Estimated by a model fitted to DFT

Formula & Space group & System & Functional & Remark & Result \\
\hline
zinc-blende SiGe & - & nearest-neighbour pair of C substituting for Si and substitutional F on the Ge site, an ordered alloy & surrogate HSE06 & shallow levels aren't counted & E(-1/-2) − E_VBM 1.05 eV \\
molybdenite (MoS2) & P63/mmc & substitutional Mn on the Mo site in the first coordination shell of substitutional Se on the S site & estimated HSE06 & shallow levels aren't counted & +1/0 charge-state transition energy above the VBM 0.38 eV \\
beta-Ga2O3 & - & Mg on Ga's site next to Sc on Ga's site & ML-predicted HSE06 & shallow levels aren't counted & transition level for +1/0 relative to the VBM 0.45 eV \\
β-Si3N4 & - & Nb on Si's site next to Si on N's site & surrogate HSE06 & shallow levels aren't counted & transition level above valence band (-2/-3) 5.58 eV \\
alpha-quartz SiO2 & P3221 & Re_Si substitutional defect next to a single Si interstitial & ML-predicted HSE06 & shallow levels aren't counted & ε(+3/+2) above the valence band maximum 1.55 eV \\
wurtzite AlN & - & Ga_Al-Na_Al complex & estimated HSE06 & shallow levels aren't counted & ε(0/-1) above the valence band maximum 1.2 eV \\
HfO2 & Pca21 & O at an interstitial site with Lu at a site normally held by Hf as its nearest neighbour & estimated HSE06 & shallow levels aren't counted & energy of the +2/+1 transition above the valence band top 0.52 eV \\
rhombohedral LaAlO3 & R-3c & complex of the Ti-on-Al substitution and the H_i defect at nearest-neighbour separation & ML-estimated HSE06 & shallow levels aren't counted & position of the +2/0 level above the VBM 3.8 eV \\
wurtzite GaN & - & Cl-on-N substitution and a single Fe interstitial on neighbouring sites & ML-estimated HSE06 & shallow levels aren't counted & ε(+4/+3) − E_V 0.15 eV \\
hexagonal La2O3 & - & Al at a La site next to substitutional Be on the La sublattice & ML-HSE06 & shallow levels aren't counted & ε(+1/-1) − E_V 1.2 eV \\
sapphire (Al2O3) & - & complex of Ta at a site normally held by Al and the Y_Al substitutional defect at nearest-neighbour separation & estimated HSE06 & shallow levels aren't counted & transition level above valence band (+2/+1) 4.64 eV \\
zinc-blende GaP & - & Zn on Ga's site next to Zn on Ga's site & ML-estimated HSE06 & shallow levels aren't counted & location of ε(-1/-2) above the valence band edge 0.33 eV \\
InGaZnO4 & P2/m & Cd on In's site next to interstitial Na, an ordered alloy & ML-estimated HSE06 & shallow levels aren't counted & +1/0 charge-state transition energy above the VBM 0.19 eV \\
4H-SiC & - & interstitial O adjacent to the Cr_i defect & estimated HSE06 & shallow levels aren't counted & E(+2/+1) − E_VBM 1.18 eV \\
fluorite CaF2 & - & carbon replacing a calcium atom next to magnesium in place of one calcium atom & ML-predicted HSE06 & shallow levels aren't counted & ε(+2/0) above the valence band maximum 5.11 eV \\
anatase TiO2 & - & nearest-neighbour configuration of Be occupying one Ti site and Hf occupying one Ti site & ML-HSE06 & shallow levels aren't counted & 0/-2 level relative to the VBM 1.24 eV \\
zinc-blende InP & - & B on the In site next to a V_In vacancy & ML-HSE06 & shallow levels aren't counted & ε(0/-1) above the valence band maximum 0.58 eV \\
orthorhombic Si2N2O & - & single Se atom replacing N directly beside Ti occupying one Si site & estimated HSE06 & shallow levels aren't counted & -2/-3 thermodynamic level (from VBM) 6.38 eV \\
bixbyite Sc2O3 & - & As on O's site next to P on Sc's site & surrogate HSE06 & shallow levels aren't counted & transition level above valence band (+5/+3) 1.67 eV \\
bulk 2H-WSe2 & - & P substituting for Se in the first coordination shell of Sc on the W sublattice & surrogate HSE06 & shallow levels aren't counted & ε(-2/-3) referenced to the valence band edge 1.23 eV \\
hafnon, HfSiO4 & - & Ti on the Hf sublattice and Te substituting for O side by side & surrogate HSE06 & shallow levels aren't counted & transition level above valence band (+4/+2) 0.8 eV \\
tungstenite (WS2) & P63/mmc & substitutional Si on the W site as a nearest neighbour of Se occupying one S site & ML-HSE06 & shallow levels aren't counted & 0/-1 thermodynamic level (from VBM) 0.31 eV \\
monoclinic ZrO2 & - & 1NN complex of In substituting for Zr with Ca on the Zr sublattice & ML-estimated HSE06 & shallow levels aren't counted & position of the -1/-3 level above the VBM 1.67 eV \\
HfZrO4 & Pc & In occupying one Hf site in the first coordination shell of F at a site normally held by O, an ordered alloy & estimated HSE06 & shallow levels aren't counted & ε(0/-2) − E_V 5.16 eV \\